Values estimated by a neural network:

* BeCa3S4 (space group P-43m), point defect S(Be): ML-hybrid DFT (HSE06) (remark: further charges may be stable) (+/0) level relative to the valence band maximum 0.95 eV
* Sn3Ca2O8 (space group P21/c), point defect F(O): ML-r²SCAN with HSE06 band edges (remark: further charges may be stable) (+/0) level relative to the valence band maximum 3.90 eV
* Ga2O3 (space group R-3c), point defect H(i): ML-r²SCAN with HSE06 band edges (remark: further charges may be stable) (+/0) level relative to the valence band maximum 4.57 eV
* MgK2H4 (space group I4/mmm), point defect Ba(K): ML-hybrid DFT (HSE06) (remark: further charges may be stable) (+/0) level relative to the valence band maximum 4.30 eV